Estimates for ideal, clean interfaces

Formula, Theory, Remark, Work of separation [J/m²]
fluorite-type NiSi2(111) on fcc Al(111), ML-predicted r2SCAN+rVV10, -, 1.8
P6222 NbGe2(10-10) on Pm-3n V3Sb(110), ML-predicted r2SCAN+rVV10, -, 5.2
fluorite-type PrH2(110) on orthorhombic YGe3(021), ML-predicted r2SCAN+rVV10, -, 1.6
Pm-3m SrTl(110) on F-43m GaAs(110), ML-predicted r2SCAN+rVV10, this method failed a lab check: work of separation, 1.3